Within ML-r2SCAN+rVV10, Hg3Al2O6 in R-3c is found to have a mean electron mass of 0.7 electron masses.
AgK2P3S9 in P21/c was studied in ML-r2SCAN+rVV10, where its mean electron mass equals 3 electron masses.
Be2BiCsF8 in R32 was studied in ML-r²SCAN, where its mean electron mass equals 4 electron masses.
NbNdCsAsO7 in Pmc21 was studied in ML-r2SCAN+rVV10, where its mean electron mass equals 1.0 electron masses.
LiSnAsO4·H2O in Pna21 was studied in ML-r²SCAN, where its mean electron mass equals 1.1 electron masses.
Within ML-r²SCAN, Sc4Ge3O12 in P-1 is found to have a mean electron mass of 1.2 electron masses.
Si2N2F3Cl5 in P-1 was studied in ML-r2SCAN+rVV10, where its mean electron mass equals 10 electron masses.
W4I2O15 in P63/m was studied in ML-r2SCAN+rVV10, where its mean electron mass equals 1.1 electron masses.
Cu4Ti5Si5O22 in P-1 was studied in ML-r²SCAN, where its mean electron mass equals 12 electron masses.
LaSbSn2O7 in Imma was studied in ML-r²SCAN, where its mean electron mass equals 0.7 electron masses.
Within ML-HSE06 with spin-orbit coupling where it matters, over all directions, Ga4ZnZr2CaN8 in P21/c is found to have a mean electron mass of 0.5 electron masses.
PaCoBa2S6 in C2/c was studied in ML-r²SCAN, where its mean electron mass equals 5 electron masses.
Within ML-r²SCAN, trirutile Ta2CoO6 is found to have a mean electron mass of 2.6 electron masses.
Within ML-r2SCAN+rVV10, CrF5 in C2/c is found to have a mean electron mass of 14 electron masses.
ordered Cs0.4Na0.2Li0.4I in C2/m was studied in ML-r2SCAN+rVV10, where its mean electron mass equals 0.4 electron masses.
HfSrSiAs2S11 in Pm was studied in ML-r2SCAN+rVV10, where its mean electron mass equals 1.3 electron masses.